Estimates for ideal, clean interfaces

Compound & Theory & Remark & Work of separation [J m⁻²] \\
\hline
TiCoSb (100) [F-43m] with a Pb2OClF (010) [Cmme] overlayer & estimated r2SCAN+rVV10 & - & 1 \\
ScNi2 (100) [Fd-3m] with a V2B3 (010) [Cmcm] overlayer & estimated r2SCAN+rVV10 & - & 4.46 \\
Co2Si (100) [Pnma] with a Bi2Ir2O7 (100) [Fd-3m] overlayer & estimated r2SCAN+rVV10 & - & 2.87 \\
Pm-3m NdHg(110) on R-3m CaCN2(01-12) & estimated r2SCAN+rVV10 & this method failed a lab check: work of separation & 1.11 \\
ZrGeTe4 (010) [Cmc2_1] with an Ir (110) [Fm-3m] overlayer & estimated r2SCAN+rVV10 & this method failed a lab check: work of separation & 2.34 \\
Ca2V2O7 (001) [P-1] with a Sc2C (0001) [P-3m1] overlayer & estimated r2SCAN+rVV10 & this method failed a lab check: work of separation & 2.73 \\
FePt (001) [P4/mmm] with a Ti2GaC (0001) [P6_3/mmc] overlayer & estimated r2SCAN+rVV10 & - & 5.13 \\
Fm-3m CeO2(110) on Fm-3m Rb2Se(111) & estimated r2SCAN+rVV10 & - & 0.47 \\
AgMg(110) on Al-ended Nb2AlC(0001) (211 MAX structure) & estimated r2SCAN+rVV10 & this method has passed no lab check, and failed one on pairs that react & 2.45 \\
PrOBr (001) [P4/nmm] with an AgCuS (010) [Cmcm] overlayer & estimated r2SCAN+rVV10 & - & 0.39 \\
P-3m1 NiTe2(0001) on Ibam Ba2ZnAs2(110) & estimated r2SCAN+rVV10 & this method failed a lab check: work of separation & 0.58 \\
I4/mmm Pa(110) on P63/mmc MoSe2(0001) & estimated r2SCAN+rVV10 & this method failed a lab check: work of separation & 1.83 \\
YSe (100) [Fm-3m] with a Mn2Au (110) [I4/mmm] overlayer & estimated r2SCAN+rVV10 & - & 1.41 \\
TaN (10-10) [P-62m] with a NdGa2 (10-11) [P6/mmm] overlayer & estimated r2SCAN+rVV10 & - & 3.16 \\
OsAl2 (001) [I4/mmm] with a HfRu (100) [Pm-3m] overlayer & estimated r2SCAN+rVV10 & this method failed a lab check: work of separation & 6.17 \\
I41md TaAs(101) on R-3m RbErS2(0001) & estimated r2SCAN+rVV10 & this method failed a lab check: work of separation & 0.35 \\
I4/mmm Y2BiO2(103) on R-3m RbLaS2(0001) & estimated r2SCAN+rVV10 & this method failed a lab check: work of separation & 0.2 \\
P63/mmc Zr3Al3C5(0001) on Pm-3m BaSnO3(100) & estimated r2SCAN+rVV10 & this method failed a lab check: work of separation & 3.22 \\
RbErO2 (0001) [R-3m] with a Ni3Se2 (01-12) [R32] overlayer & estimated r2SCAN+rVV10 & this method failed a lab check: work of separation & 0.47 \\
Rh (110) [Fm-3m] with a Ni2Si (101) [Pnma] overlayer & estimated r2SCAN+rVV10 & - & 4.54 \\
Pm-3m ZrRu(111) on I4/mmm In(110) & estimated r2SCAN+rVV10 & - & 3.55 \\
IrO2 (110) [P4_2/mnm] with a Zr5Te4 (110) [I4/m] overlayer & estimated r2SCAN+rVV10 & - & 2.56 \\
Nb (110) [Im-3m] with a Ta4N5 (001) [I4/m] overlayer & estimated r2SCAN+rVV10 & - & 3.87 \\
Pd(111) on PbF2(111) (fluorite structure) & estimated r2SCAN+rVV10 & this method failed a lab check: a work of adhesion's change between two substrates & 0.9 \\